Estimates from a network trained on simulations for real and hypothetical materials (not first-principles results)

ML-r2SCAN+rVV10 gives orthorhombic K2LiNaTe2 [Ibam] (temperature: 300 K) an isotopically pure lattice thermal conductivity of 1.6 W/(m K).
ML-r2SCAN+rVV10 predicts that a neutral Si vacancy in MgPd2Si [Pnma] (Si-rich) has a formation energy of 1.9 eV.